Surrogate-model predictions for possibly hypothetical materials:

Mg2Mn2TlGa3 [Fmm2] was studied in ML-r²SCAN, where its predicted electronic band gap equals 0.00 eV.